crystal; theory; remark; bond length (mean) [Å]
amorphous Si0.71K0.22B0.07O1.45N0.13; ML-r2SCAN+rVV10; a learned potential made the glass; 2.04
Ga81Ge8Sb11 glass (at.%); ML-r2SCAN+rVV10; a learned potential made the glass; 2.62
amorphous (Ga2O3)0.887(SiO2)0.113; ML-r2SCAN+rVV10; a learned potential made the glass; 1.88
amorphous Ge53Si29Hf18 oxide; ML-r2SCAN+rVV10; a learned potential made the glass; 1.79
amorphous Al57N31H12 (at.%, ρ = 2.087 g/cm³); ML-r2SCAN+rVV10; a learned potential made the glass; 1.96
Co67B33 glass (at.%, ρ = 2.336 g/cm³); ML-r2SCAN+rVV10; a learned potential made the glass; 2.17
amorphous Mg24Se8S68 (at.%); ML-r2SCAN+rVV10; a learned potential made the glass; 2.28
amorphous Si0.93W0.07O1.03N0.69; ML-r2SCAN+rVV10; a learned potential made the glass; 1.72
amorphous B0.62Hf0.38O0.68N0.68; ML-r2SCAN+rVV10; a learned potential made the glass; 1.83
amorphous (Ta2O5)0.481(TiO2)0.519; ML-r2SCAN+rVV10; a learned potential made the glass; 1.95
amorphous Si79N21 (ρ = 2.661 g/cm³); ML-r2SCAN+rVV10; a learned potential made the glass; 2.14
amorphous Ti33Si49H18 (at.%, ρ = 1.916 g/cm³); ML-r2SCAN+rVV10; a learned potential made the glass; 2.29
amorphous Ge30As34Se36 (at.%); ML-r2SCAN+rVV10; a learned potential made the glass; 2.45
amorphous Te42Si35N23 oxynitride with 7% N; ML-r2SCAN+rVV10; a learned potential made the glass; 1.81
amorphous Ta64Co22B14 oxynitride with 20% N; ML-r2SCAN+rVV10; a learned potential made the glass; 1.95
amorphous Si72B18H10 (ρ = 2.484 g/cm³); ML-r2SCAN+rVV10; a learned potential made the glass; 2.20